Task: estimate the ML-r2SCAN+U+rVV10 result for MgNi3Te2ClO8 (R-3m, rhombohedral).
Answer: K0 65 GPa

Q: What does ML-r2SCAN+rVV10 give for Cu3In2AlTe6 (I-42d, tetragonal)?
A: The K0 is 54 GPa.

Task: estimate the ML-r2SCAN with HSE06's shift result for a-Zr0.5Ti0.42Si0.08O2 (remark: a learned potential made the glass; this method failed a lab check).
Answer: estimated optical gap E_opt from Tauc extrapolation 4.30 eV

Task: estimate the ML model of the study of a defect (r2SCAN, against HSE06's band edges) result for a hydrogen interstitial (H_i) in NiGe64 (R-3m, rhombohedral) (remark: further charges may be stable).
Answer: energy of formation of the defect with the Fermi energy at the gap centre, in the growth limit that favours it 1.72 eV

Q: What does ML-HSE give for a strontium atom occupying a beryllium lattice site (SrBe) in Mn2Be3SiSnAs6 (I-4, tetragonal) (remark: further charges may be stable)?
A: The donor level (+/0) above Ev is 0.09 eV.

Q: What does ML-r²SCAN give for Er3Be3NbGa3C (P4/nmm, tetragonal) (remark: 4f levels left out)?
A: The estimated energy band gap is 0.00 eV.

Q: What does ML-r2SCAN+rVV10 give for the cubic barium fluoride (111)/cubic indium antimonide (110) interface (remark: this method failed a lab check)?
A: The work of separation W_sep is 0.35 J/m2.

Task: estimate the ML-r²SCAN result for the TiCu2Al/α-Ga2O3(0001) metal-semiconductor junction.
Answer: interfacial energy -2.04 J/m2

Task: estimate the ML-r²SCAN result for VGa2Ge3 (I4mm, tetragonal).
Answer: estimated energy band gap 0.00 eV

Task: estimate the ML-r²SCAN result for the (010) surface of Mg5Ga2 (Ibam).
Answer: vacuum work function 3.69 eV

Q: What does ML-r²SCAN give for a film of PdCa on amorphous silica (remark: a learned potential made the glass)?
A: The unrelaxed interfacial separation energy per unit area is 1.91 J/m2.

Q: What does ML-r²SCAN give for K4Rb8Mg3W9O36 (P-1, triclinic)?
A: The G-modulus is 14.0 GPa.

Task: estimate the ML-r2SCAN with HSE06's shift result for a-K0.59Si0.25Zn0.16O0.95 (remark: a learned potential made the glass; this method failed a lab check).
Answer: estimated optical gap E_opt from Tauc extrapolation 3.95 eV

Task: estimate the ML-r2SCAN+rVV10 with HSE06 band edges result for Zn on Mg's site in MgHgZn2Se4 (I-42m) (in the growth that favours it most) (remark: further charges may be stable).
Answer: formation energy with the Fermi level at midgap -0.06 eV

Q: What does ML-r²SCAN give for paired Pd-on-Bi and Bi-on-Pd antisites in Pd8Bi (I4/mmm, tetragonal) (charge: 0)?
A: The energy cost of swapping two nearby atoms is 0.94 eV.

Q: What does ML-r²SCAN give for Sr2NiRuO6 (P4/mbm, tetragonal) (remark: without LO-TO splitting)?
A: The highest phonon wavenumber at q = 0 (without LO–TO splitting) is 716 cm-1.